Surrogate-model predictions

- hexagonal La2O3, Hf on La's site next to interstitial Li: estimated HSE06 binding energy associated with Hf_La(+1) + Li_i(+1) → Hf_La–Li_i(+2) 0.28 eV
- cubic BAs, substitutional Mn on the B sublattice next to an extra, interstitial Be atom: ML-estimated HSE06 charge-neutral pair binding energy 0.3 eV
- cubic BN, Cd_B-Ti_B complex: surrogate HSE06 binding energy when E_F lies at mid-gap 1.01 eV
- germanium, N_Ge-Li_i complex: estimated HSE06 binding energy (positive if they attract) (N_Ge(-1) + Li_i(+1) → N_Ge–Li_i(0)) 0.98 eV